| Compound | Space group | Theory | Elastic modulus c44 [GPa] |
|---|---|---|---|
| As1 Sb11 | Cm | ML-r2SCAN+rVV10 | 31.3 |
| N19 Nb5 Sr16 | P-1 | ML-r2SCAN | 36.4 |
| Ag1 Ca1 In1 S6 Sb4 Se3 | Cmcm | ML-r2SCAN | 14.8 |
| As2 Dy1 Ni2 | I4/mmm | ML-r2SCAN | 63.1 |
| Ga8 La3 Rh6 Sr3 Zn4 | P-3m1 | ML-r2SCAN | 23.9 |
| K2ZnS2 | Ibam | ML-r2SCAN+rVV10 | 10.9 |
| RbNaHfO3 | Pna21 | ML-r2SCAN | 24.1 |
| Hf1 Nb8 | I4/mmm | ML-r2SCAN | 15.6 |
| Au1 Cu1 S2 | P2_1 | ML-r2SCAN | 18.3 |
| BaLa2O4 | Cmcm | ML-r2SCAN | 26.0 |
| BaTiTeS6 | P-1 | ML-r2SCAN | 14.3 |
| Cu1 Te5 V1 | Cmcm | ML-r2SCAN+rVV10 | 11.5 |